Estimates, from a fitted model

For each compound: ML-estimated Debye characteristic temperature [K]; ML-estimated volume per atom [Å³ per atom]; ML-estimated thermal conductivity κ [W/(m K)]
Ba0.42Ni4Sb5.8Sn6.2, 270 22.7 21.6
NaAs, 240 24.3 1.38
Ho2RuIn8, 220 23.0 30.8
GaS0.94Te0.06, 240 22.2 6.4
Lu(GeOs)2, 250 17.06 10.8
Mg2CuPtSe4, 230 21.1 1.81
B2Sb, 460 13.78 79
Re0.76Mo0.24, 350 14.89 25.1
CoGe2Pd2, 290 14.37 16.5
Sn3Ir, 250 21.8 9.1
Ca2FeGe3 [P6/mmm], 320 20.8 2.03
SrTl2Ni, 180 24.4 19.2
VPtSn, 260 18.52 5.0
LaCrSn3, 190 24.2 3.37
CsLu(TeO4)2, 290 15.47 2.47
SrNiP, 320 20.1 19.0
La(SnRh)2 [No. 129], 230 21.1 16.2
OSi2W2Y [No. 123], 410 15.22 9.3
Ba4Sr3Bi3As3, 160 36.9 0.74
PrSi3Ag2SnIr3, 290 17.10 14.1
Mg0.9Fe2.1O4, 610 10.52 9.9
NiPd4Y, 310 16.41 37.2
F5Pd2In4, 210 17.15 8.6
Eu3Fe, 130 35.2 1.53